Estimated by a model fitted to DFT

| formula | symmetry | case | method | result |
|---|---|---|---|---|
| monoclinic HfO2 | - | pair made of Hf-site Sr and Hf-site Na (Sr_Hf–Na_Hf) | ML-predicted HSE06 | binding energy of the complex (> 0 is attractive) for neutral defects 1.51 eV |
| 4H-CSi | - | pair made of a Co interstitial and Si-site Pt (Co_i–Pt_Si) | surrogate HSE06 | binding energy of the complex (> 0 is attractive) for (Pt_Si–Co_i)^{+2} from Pt_Si^{0} + Co_i^{+2} 0.87 eV |
| 2H-S2W | - | pair made of a S vacancy defect and S-site Te (Vac_S–Te_S) | ML-HSE06 | binding energy of the complex (> 0 is attractive) for neutral defects 0.23 eV |
| cubic BN | - | pair made of B-site P and B-site C (P_B–C_B) | estimated HSE06 | binding energy of the complex (> 0 is attractive) for (C_B–P_B)^{+1} from C_B^{+1} + P_B^{0} 1.06 eV |
| diamond-cubic Ge | Fd-3m | Ta on Ge's site next to interstitial Mn | ML-HSE06 | binding energy of the complex (> 0 is attractive) for (Ta_Ge–Mn_i)^{+2} from Ta_Ge^{+1} + Mn_i^{+1} 0.18 eV |
| monoclinic O2Zr | - | pair made of Zr-site Ca and Zr-site C (Ca_Zr–C_Zr) | surrogate HSE06 | binding energy of the complex (> 0 is attractive) for (C_Zr–Ca_Zr)^{+1} from C_Zr^{+1} + Ca_Zr^{0} 1.42 eV |
| cubic In2O3 | - | pair made of a Cl interstitial and an In vacancy defect (Cl_i–Vac_In) | ML-HSE06 | binding energy of the complex (> 0 is attractive) for (Vac_In–Cl_i)^{-2} from Vac_In^{-3} + Cl_i^{+1} 2.46 eV |
| beta-Ga2O3 | C2/m | Li on Ga's site next to Nb on Ga's site | estimated HSE06 | binding energy of the complex (> 0 is attractive) for Fermi level at the conduction band minimum 0.55 eV |